Please note that all values here are machine-learned estimates of the indicated method's results, not actual calculations or measurements. Some random noise has been added.

For a complex of a single As atom replacing O and interstitial Ag at nearest-neighbour separation in In2O3 (Ia-3) (remark: all defects neutral), the defect-pair binding energy expected from ML-estimated HSE06 is 1.22 eV.
[ML-estimated r2SCAN] The work of separation (relaxed separated slabs minus the joined interface, per unit area, with the impurity on its preferred side) for Au(001) in contact with AlF3(01-12) (rhombohedral trifluoride structure) across an interface containing 6.7e14 atoms/cm² of B (remark: not checked against measurements) is 0.3 J/m².
For the Nb interstitial next to one S atom in an interstitial position in SiGe, ordered as zinc blende (the real alloy is random), we find the ML-estimated HSE06 binding energy (drop in energy from two distant neutral defects to one neutral pair) to be about 0.8 eV.
With ML-estimated r2SCAN+rVV10, the work of adhesion (energy per area to part the interface into relaxed surfaces, leaving the impurity where the energy is lower) for the Sb(0001)/YB6(111) (calcium hexaboride structure) stack with 1.4e15 atoms/cm² of H between the layers (remark: this method has passed no lab check, and failed one on pairs that react) is 0.4 J/m².
In the ML-estimated r2SCAN description of the B_Ge substitutional defect at the interface of YSi (CrB type) on Ge(001) (remark: an idealized interface), the segregation energy (dopant energy at the best interface site minus that inside the semiconductor) is -0.8 eV.
ML-estimated HSE06 puts the pair stabilization energy (energy saved by combining two neutral defects into a neutral complex) for a pair of adjacent defects in monolayer WSe2 comprising one Te atom in place of a host Se atom and an added Au atom on top of the layer at 0.5 eV.
